## ZnMn3C2 (P6_3/mmc)
ML-r²SCAN results
spin polarization of the current: 22 %

## Li9Gd7Nb3O17 (P4/mnc)
ML-r²SCAN results
spin polarization of the current: -6 %